Calculated results with some random noise added

approximate HSE06 run on 4H-SiC, Mg-on-Si substitution and one Ga atom in place of a host Si atom on neighbouring sites finished: E(-2/-3) − E_VBM = 1.87 eV
approximate HSE06 run on silicon, 1NN complex of the Ge-on-Si substitution with one S atom in place of a host Si atom finished: ε(+1/0) − E_V = 1.19 eV
approximate HSE06 run on monoclinic ZrO2 in P21/c, complex of one Sr atom in place of a host Zr atom and the H interstitial at nearest-neighbour separation finished: transition level above valence band (-1/-3) = 4.68 eV
approximate HSE06 run on 2H-AlN, hydrogen atom at an interstitial site beside yttrium replacing an aluminum atom finished: ε(+1/-1) referenced to the valence band edge = 3.28 eV
approximate HSE06 run on Si2N2O in Cmc21, vacancy of O next to a vacancy of Si finished: transition level above valence band (0/-1) = 2.09 eV
approximate HSE06 run on hexagonal La2O3, V_O-V_O pair finished: -1/-2 ionization level above the VBM = 4.57 eV
approximate HSE06 run on tetragonal rutile SnO2, Al at a Sn site paired with Al on the Sn site finished: thermodynamic charge transition level (+1/0) from the valence band = 0.35 eV
approximate HSE06 run on HfZrO4 in Pc, complex of F at an O site and Y replacing a Zr atom, an ordered alloy finished: ε(0/-2) referenced to the valence band edge = 6.12 eV
approximate HSE06 run on monoclinic Ga2O3, In atom occupying a Ga site beside a C atom occupying an O site finished: 0/-1 level relative to the VBM = 4.05 eV
approximate HSE06 run on wurtzite GaN in P63mc, substitutional Li on the Ga sublattice finished: -1/-2 charge-state transition energy above the VBM = 0.84 eV
approximate HSE06 run on monoclinic HfO2 in P21/c, carbon replacing an oxygen atom next to a niobium atom occupying a hafnium site finished: transition level above valence band (+3/+2) = 2.83 eV
approximate HSE06 run on zinc-blende GaAs, As_Ga-N_As pair (remark: at or just beyond a band edge in HSE06) finished: +1/0 level, VBM-referenced = 0.07 eV